Machine-learning estimates, not calculations

ML-predicted r²SCAN+rVV10 predicts that tetragonal TiGa₃(001) grown on cubic TmMg(100) has a work of separation of 3.2 J/m².

ML-predicted r²SCAN+rVV10 predicts that cubic InP(110) grown on orthorhombic LaLuO₃(100) has a work of separation of 1.4 J/m².

ML-predicted r²SCAN+rVV10 predicts that cubic KI(100) grown on orthorhombic BiGaO₃(100) has a work of separation of 0.6 J/m².

ML-predicted r²SCAN+rVV10 predicts that I4/mcm SrS2(001) on F-43m InP(100) has a work of separation of 2.1 J/m².

ML-predicted r²SCAN+rVV10 predicts that rhombohedral ZnGeO₃(0001) grown on trigonal Ge₂Sb₂Te₅(0001) has a work of separation of 0.4 J/m².

ML-predicted r²SCAN+rVV10 gives tetragonal TiAlN₂(001) [rock salt (100)] grown on monoclinic ZrO₂(110) (remark: this method failed a lab check: work of separation) a work of separation of 2 J/m².

ML-predicted r²SCAN+rVV10 gives tetragonal MoSi₂(001) grown on cubic MgAg(100) a work of separation of 2.8 J/m².

ML-predicted r²SCAN+rVV10 predicts that orthorhombic TaB(010) grown on orthorhombic CaCl₂(010) (remark: this method failed a lab check: work of separation) has a work of separation of 0.9 J/m².

ML-predicted r²SCAN+rVV10 gives Fm-3m Ir(100) on R-3 La4Ti3O12(01-12) (remark: this method failed a lab check: work of separation) a work of separation of 1.4 J/m².

ML-predicted r²SCAN+rVV10 gives cubic TiW(110) [bcc (110)] grown on rhombohedral Ba₃As₂O₈(011̄2) (remark: this method failed a lab check: work of separation) a work of separation of 1.3 J/m².

ML-predicted r²SCAN+rVV10 gives P42/mnm MnF2(101) on Fddd RuGa2(010) a work of separation of 0.8 J/m².

ML-predicted r²SCAN+rVV10 predicts that Ni(111) bonded to B-terminated ZrB₂(0001) (remark: this method has passed no lab check, and failed one on pairs that react) has a work of separation of 5.4 J/m².

ML-predicted r²SCAN+rVV10 gives orthorhombic NbB(010) grown on tetragonal KAlF₄(001) (remark: this method failed a lab check: work of separation) a work of separation of 0.2 J/m².

ML-predicted r²SCAN+rVV10 predicts that P63/mmc Ti2GaC(0001) on Pmmn Cu3Al(001) has a work of separation of 4.1 J/m².

ML-predicted r²SCAN+rVV10 predicts that F-43m GaP(111)A on R-3m CdCl2(0001) has a work of separation of 0.4 J/m².

ML-predicted r²SCAN+rVV10 predicts that rhombohedral Ni₃Se₂(011̄2) grown on tetragonal Bi₂O₂Se(103) (remark: this method failed a lab check: work of separation) has a work of separation of 0.5 J/m².

ML-predicted r²SCAN+rVV10 gives cubic PaIr₃(110) grown on orthorhombic SrHfO₃(010) (remark: this method failed a lab check: work of separation) a work of separation of 2.3 J/m².

ML-predicted r²SCAN+rVV10 gives I4/mmm La2BiO2(103) on P63/mmc Ru(0001) a work of separation of 2.1 J/m².

ML-predicted r²SCAN+rVV10 gives cubic K(110) grown on orthorhombic FeAs₂(010) (remark: this method failed a lab check: work of separation) a work of separation of 1.1 J/m².

ML-predicted r²SCAN+rVV10 gives rhombohedral PdCoO₂(0001) grown on SiO₂(101) (I4̄2d) (remark: this method failed a lab check: work of separation) a work of separation of 2.5 J/m².

ML-predicted r²SCAN+rVV10 predicts that cubic Al(110) grown on tetragonal Cu₂ZnSnSe₄(001) (remark: this method failed a lab check: work of separation) has a work of separation of 1.4 J/m².

ML-predicted r²SCAN+rVV10 predicts that I4/mcm Ta2B(001) on P4/nmm ThOS(001) (remark: this method failed a lab check: work of separation) has a work of separation of 2.6 J/m².

ML-predicted r²SCAN+rVV10 predicts that orthorhombic HfSi₂(021) grown on TiSi₂(001) (Cmcm) has a work of separation of 2.2 J/m².

ML-predicted r²SCAN+rVV10 gives Pm-3m CoAl(110) on R-3m PtCoO2(01-12) a work of separation of 3 J/m².

ML-predicted r²SCAN+rVV10 predicts that Re(0001) bonded to rutile-structured GeO₂(101) (remark: this method failed a lab check: a work of adhesion's change between two substrates) has a work of separation of 2.2 J/m².

ML-predicted r²SCAN+rVV10 predicts that rhombohedral SrNiF₆(112̄0) grown on orthorhombic CaCl₂(100) has a work of separation of 0.5 J/m².

ML-predicted r²SCAN+rVV10 predicts that cubic BAs(100) grown on tetragonal RuIn₃(001) has a work of separation of 1.8 J/m².

ML-predicted r²SCAN+rVV10 gives rhombohedral AlF₃(011̄2) grown on rhombohedral Ga₂O₃(101̄1) a work of separation of 1 J/m².

ML-predicted r²SCAN+rVV10 predicts that I41/amd CaCrO4(100) on P63/mmc LaSeF(0001) has a work of separation of 0.6 J/m².

ML-predicted r²SCAN+rVV10 predicts that cubic MgPd(111) grown on cubic NiAl(111) has a work of separation of 3.2 J/m².

ML-predicted r²SCAN+rVV10 predicts that orthorhombic MoO₃(100) grown on tetragonal Cu₂ZnGeTe₄(001) has a work of separation of 0.3 J/m².

ML-predicted r²SCAN+rVV10 predicts that orthorhombic ZrSi₂(001) grown on monoclinic Bi₂Ti₄O₁₁(100) (remark: this method failed a lab check: work of separation) has a work of separation of 1 J/m².